Machine-learning estimates, not calculations

Calculations on the F_C-Sn_Si complex in 4H-silicon carbide with ML-hybrid DFT (HSE06) (remark: shallow levels aren't counted) yield a transition level above valence band (+1/0) of 2.7 eV.
With estimated hybrid DFT (HSE06), we obtain for the I_O-Ti_Hf complex in monoclinic hafnium oxide a binding energy (positive if they attract) (I_O(+7) + Ti_Hf(0) → I_O–Ti_Hf(+7)) of 1.06 eV.
Calculations on bromine hopping between interstitial positions in anatase titanium dioxide (3+ charge state) with ML-estimated DFT (r2SCAN) yield a migration barrier of 1.38 eV.
With surrogate DFT (r2SCAN), we obtain for diffusion of zinc-site titanium via zinc vacancies in zinc telluride (neutral charge state) a migration barrier of 1.41 eV.
Calculations on the As_Al-Li_i complex in aluminum nitride with estimated hybrid DFT (HSE06) yield a binding energy (positive if they attract) (As_Al(+2) + Li_i(+1) → As_Al–Li_i(+3)) of -1.1 eV.
With ML-hybrid DFT (HSE06), we obtain for the As_O-V_O complex in quartz (silica) [P3_221] (remark: shallow levels aren't counted) a transition level above valence band (+2/+1) of 1.35 eV.
Calculations on the La_Ga-Li_Ga complex in monoclinic gallium oxide with ML-estimated hybrid DFT (HSE06) yield a binding energy (positive if they attract) (La_Ga(0) + Li_Ga(0) → La_Ga–Li_Ga(0)) of 1.09 eV.
With ML-predicted hybrid DFT (HSE06), we obtain for Al on In's site next to Sr on Zn's site in InGaZnO4 [P2/m] (an ordered alloy) a binding energy (positive if they attract) (Al_In(0) + Sr_Zn(+1) → Al_In–Sr_Zn(+1)) of 0.42 eV.